Machine-learning estimates, not calculations

Ni3P(110)/LaTe(100) stack by estimated r2SCAN+rVV10 => work of separation 1.8 J/m^2
Ta3B2(110)/Na(110) stack by estimated r2SCAN+rVV10 => work of separation 1.6 J/m^2
CaTiO3(010)/Lu2WO6(100) stack by estimated r2SCAN+rVV10 => work of separation 1.4 J/m^2
Bi3Se4(0001)/MgI2(0001) stack by estimated r2SCAN+rVV10 (remark: this method failed a lab check: work of separation) => work of separation 0.2 J/m^2
ZnGeP2(110)/rhombohedral Ga2O3(01-12) stack by estimated r2SCAN+rVV10 => work of separation 0.9 J/m^2
TiAl(110)/Au(111) stack by estimated r2SCAN+rVV10 => work of separation 3.2 J/m^2
PdGa(111)/MoGe2(100) stack by estimated r2SCAN+rVV10 => work of separation 2.9 J/m^2
NbRh3(111)/AlPO4(10-10) stack by estimated r2SCAN+rVV10 (remark: this method failed a lab check: work of separation) => work of separation 1 J/m^2
TlCl(110)/MgTe2O5(001) stack by estimated r2SCAN+rVV10 => work of separation 0.3 J/m^2
Fd-3m SrPd2(100) on I-42d AgGaSe2(101) by estimated r2SCAN+rVV10 (remark: this method failed a lab check: work of separation) => work of separation 1.9 J/m^2
Fd-3m LuRh2(100) on F-43m ZnS(110) by estimated r2SCAN+rVV10 (remark: this method failed a lab check: work of separation) => work of separation 1.9 J/m^2
Ca3BiN(110)/GaPO4(10-12) stack by estimated r2SCAN+rVV10 => work of separation 1.9 J/m^2